| compound | symmetry | case | method | remark | result |
|---|---|---|---|---|---|
| Pd₁₁BiZn₇Sc₆ | C2/m | - | ML-r²SCAN | - | elastic shear modulus 33.6 GPa |
| ZrCr₂Sr₃O₉ | C2 | - | ML-r2SCAN+U | - | average electron effective mass 9.7 m0 |
| TaPdB | Cmcm | - | ML-r²SCAN | - | bulk resistivity at room temperature 20.5 μΩ·cm |
| Ca2SnGeTe4 | R-3m | Al on Ca's site, in the growth that favours it most | ML-r2SCAN with HSE06 band edges | further charges may be stable | defect formation energy with EF halfway between the VBM and CBM 0.83 eV |